Estimated by a model fitted to DFT

When the Ir(110)/CsF(100) interface is calculated with ML-estimated r2SCAN+rVV10 (remark: this method failed a lab check: work of separation), the work of interfacial separation is 0.7 J/m2.

When the Cu3Sn(001)/Co2B(101) interface is calculated with ML-estimated r2SCAN+rVV10, the work of interfacial separation is 2.89 J/m2.

When the NaCl(110)/Ca4Sb2O(001) interface is calculated with ML-estimated r2SCAN+rVV10, the work of interfacial separation is 0.39 J/m2.

We ran ML-estimated r2SCAN+rVV10 on the Ag(100)/NdNbO4(010) interface (remark: this method failed a lab check: work of separation) and found that its work of interfacial separation is 0.61 J/m2.

We ran ML-estimated r2SCAN+rVV10 on Fe(110) on LiGaO2(010) (β-NaFeO2 structure) (remark: this method failed a lab check: a work of adhesion's change between two substrates) and found that its work of separation (WoS) is 2.01 J/m2.

When I-4 ZnIn2Se4(001) on P-43m Cu3TaTe4(100) is calculated with ML-estimated r2SCAN+rVV10, the work of interfacial separation is 1.1 J/m2.

When the NdZn(111)/NbC(100) interface is calculated with ML-estimated r2SCAN+rVV10, the work of interfacial separation is 2.09 J/m2.

We ran ML-estimated r2SCAN+rVV10 on the YGa2(10-11)/ScB2(0001) interface and found that its work of interfacial separation is 3.52 J/m2.